Estimates, from a fitted model

For each compound: ML-estimated bulk modulus K [GPa]; ML-estimated formation enthalpy [eV atom⁻¹]; ML-estimated atomic volume [Å³ per atom]; ML-estimated thermal conductivity k [W/(m K)]; ML-estimated polycrystalline Young's modulus [GPa]
Fe3Mn3Al2O12: 177 -2.3 10.1 5.4 204
Gd12S: 40.5 -0.36 32 2.25 56
Im-3 Fe4TbGe12: 114 -0.19 15.9 4.55 164
VSrF4: 71 -3.6 14.3 1.83 77
LaCs3F6: 26.0 -3.5 25 0.89 27.3
La0.97Pr0.03Pd: 65 -0.8 25 20.0 49.3
TmHO2: 109 -2.9 10.6 3.50 138
Al0.16Tl0.3Fe2.39O4: 169 -1.8 11.2 4.89 161
Eu1.6Sr0.4ZnSb2: 40.0 -1.0 30 1.03 61
PbWTa: 105 0.12 19.7 12.1 141
SmH3: 78 -0.61 10.3 5.3 114
Pt2Au: 247 0.05 15.6 65 153
Tb3NdSb4: 63 -1.3 30 10.3 93
IrCoCr: 245 -0.07 12.4 33.3 383
Re2KO6: 164 -1.8 13.6 17.4 213
Ni2Er3Te: 76 -0.79 22 7.5 88
NiBaGe2O6: 86 -2.2 13.7 2.45 110
Lu0.8Y0.2GaO3: 185 -3.1 11.8 4.24 220
KFe4P12: 135 -0.44 14.4 9.8 245
Ag0.97Na0.03LuSe2: 59 -1.3 24 0.84 63
Te2Pb3S6Br2: 27.7 -0.36 27 0.58 32.4
Ti0.7Zr0.3: 97 -0.03 19.4 16.0 100
Fm-3m AsSe2: 19.9 -0.10 26 1.55 29.2
Rh4In2S9: 101 -0.61 18.4 4.42 104